These calculated values have been blurred a little, so none is exact

alpha-quartz SiO2 [P3221], one N atom in place of a host O atom as a nearest neighbour of a single C atom replacing O; approximate HSE06 (remark: C_O–N_O(-1) has rearranged away from the named sites; C_O–N_O(-1) may not be converged); ε(0/-1) measured down from the conduction band edge: 2.35 eV
Hf0.5Zr0.5O2 in hafnia's polar orthorhombic form, with Hf and Zr in alternate (001) planes, vacant O site and the Al-on-Hf substitution side by side; approximate HSE06; +1/0 transition level relative to the CBM (downward): 1.09 eV